Q: What does ML-r²SCAN give for Y2CuAu3Ga4 [P-4m2, #115]?
A: The E_coh (SOC) is 4.0 eV/atom.

Task: estimate the ML-r²SCAN result for SrAuInAs2 [Imm2, #44].
Answer: E_coh (SOC) 3.3 eV/atom

Q: What does ML-r²SCAN give for PtY5Au6 [Cmmm]?
A: The E_coh (SOC) is 4.9 eV/atom.

Q: What does ML-r²SCAN+rVV10 give for AgCd8Zn23Te32 [P-42m, #111]?
A: The E_coh (SOC) is 2.4 eV/atom.

Q: What does ML-r²SCAN give for Li6RuH8 [Pmm2, #25]?
A: The E_coh (SOC) is 2.7 eV/atom.

Task: estimate the ML-r²SCAN result for Zr2Pt2Ag [P4/mbm, #127].
Answer: E_coh (SOC) 5.8 eV/atom

Task: estimate the ML-r²SCAN result for Pb2SiO4 [P21/c, #14].
Answer: E_coh (SOC) 4.8 eV/atom

Q: What does ML-r²SCAN give for LaTa2Ru9 [R-3m, #166]?
A: The E_coh (SOC) is 6.2 eV/atom.

Q: What does ML-r²SCAN give for Cd2GaNbO6 [P21/c, #14]?
A: The E_coh (SOC) is 4.9 eV/atom.

Q: What does ML-r²SCAN give for MgCu4Pt [P1, #1]?
A: The E_coh (SOC) is 4.0 eV/atom.

Q: What does ML-r²SCAN give for InCoSb2 [I4/mmm, #139]?
A: The E_coh (SOC) is 2.9 eV/atom.

Task: estimate the ML-r²SCAN result for SrFeMg [Imma, #74].
Answer: E_coh (SOC) 2.5 eV/atom

Q: What does ML-r²SCAN give for NaTa2FeNO9 [P-1]?
A: The E_coh (SOC) is 5.7 eV/atom.

Task: estimate the ML-r²SCAN result for Mg8Cu3V2 [Cmmm, #65].
Answer: E_coh (SOC) 2.6 eV/atom

Q: What does ML-r²SCAN+rVV10 give for Pu8GaTe4S3 [R-3m]?
A: The E_coh (SOC) is 4.6 eV/atom.

Task: estimate the ML-r²SCAN result for Al21FeGe7Pt2W15 [C2, #5].
Answer: E_coh (SOC) 5.2 eV/atom

Q: What does ML-r²SCAN give for Nb6AuAg [Pm-3, #200]?
A: The E_coh (SOC) is 5.6 eV/atom.

Q: What does ML-r²SCAN+rVV10 give for RaAgScTe3 [Cmcm, #63]?
A: The E_coh (SOC) is 3.9 eV/atom.

Q: What does ML-r²SCAN+rVV10 give for BaPdSe [Cmcm, #63]?
A: The E_coh (SOC) is 4.5 eV/atom.

Task: estimate the ML-r²SCAN result for Mg2Bi8Te [Immm].
Answer: E_coh (SOC) 1.9 eV/atom

Task: estimate the ML-r²SCAN result for SrZr2Pd2 [P4/mbm, #127].
Answer: E_coh (SOC) 4.7 eV/atom

Task: estimate the ML-r²SCAN result for V5FMg6 [C2/m, #12].
Answer: E_coh (SOC) 3.2 eV/atom

Task: estimate the ML-r²SCAN result for Ti2TaIn2C2 [R-3m, #166].
Answer: E_coh (SOC) 5.9 eV/atom

Q: What does ML-r²SCAN give for Sr3In3Si [C2/m]?
A: The E_coh (SOC) is 2.9 eV/atom.

Task: estimate the ML-r²SCAN result for Ca2MgBi4Pt9Au2 [P4/mbm, #127].
Answer: E_coh (SOC) 4.1 eV/atom

Q: What does ML-r²SCAN+rVV10 give for YAu2BiSb [P21/m, #11]?
A: The E_coh (SOC) is 3.9 eV/atom.

Task: estimate the ML-r²SCAN result for K6MnNbInSe9 [F-43m, #216].
Answer: E_coh (SOC) 3.2 eV/atom

Q: What does ML-r²SCAN give for Ni2CuAu [I-4m2, #119]?
A: The E_coh (SOC) is 4.1 eV/atom.

Q: What does ML-r²SCAN+rVV10 give for CuZn2 [P21/m, #11]?
A: The E_coh (SOC) is 2.5 eV/atom.

Task: estimate the ML-r²SCAN result for Ba2Ca7Y4Bi2Pd6 [Fm-3m, #225].
Answer: E_coh (SOC) 3.7 eV/atom

Q: What does ML-r²SCAN give for Rh4NiPt8 [C2/m, #12]?
A: The E_coh (SOC) is 5.2 eV/atom.

Task: estimate the ML-r²SCAN result for Ti2CrB6 [P6/mmm, #191].
Answer: E_coh (SOC) 6.4 eV/atom